Machine-learning estimates, not calculations

Calculations on the O_i-La_Hf associate in m-hafnium dioxide with surrogate HSE06 yield a binding energy (positive if they attract) (La_Hf(0) + O_i(+2) → La_Hf–O_i(+2)) of 0.96 eV. Calculations on the Sn_Y-Be_Y associate in cubic yttrium(III) oxide [Ia-3] with ML-predicted HSE06 yield a binding energy (positive if they attract) (Be_Y(-1) + Sn_Y(-2) → Be_Y–Sn_Y(-3)) of 0.02 eV. With estimated HSE06, we obtain for the Sn_Zr-N_O associate in zircon-type ZrSiO4 a binding energy (positive if they attract) (N_O(+2) + Sn_Zr(0) → N_O–Sn_Zr(+2)) of 0.4 eV. With ML-predicted HSE06, we obtain for Br_i diffusion in bulk 2H-tungsten(IV) selenide (singly negative) a migration barrier of 1.24 eV.